ML-r²SCAN+rVV10 gives a dilute Ba solute in C (P63/mmc) a heat of solution from its element of 7.61 eV.

ML-r2SCAN gives a dilute Ge solute in Sn (I41/amd) a heat of solution from its element of 0.47 eV.